{"formula": "W in Al at 550 K", "xc": "ML-r²SCAN", "free energy of segregation to grain boundaries [eV]": -0.36}
{"formula": "amorphous Ti58Pb42 oxide", "xc": "ML-r²SCAN+rVV10", "remark": "a learned potential made the glass", "density [g/cm³]": 6.16}
{"formula": "single-layer PdSe2 supported on ZrSiS", "xc": "ML-r²SCAN+rVV10 with HSE06 band edges", "remark": "this method failed a lab check", "electron barrier [eV]": 1.10}
{"formula": "AgSiTe2", "sg": "P43212, no. 96", "xc": "ML-r²SCAN+rVV10", "shear modulus [GPa]": 15.4}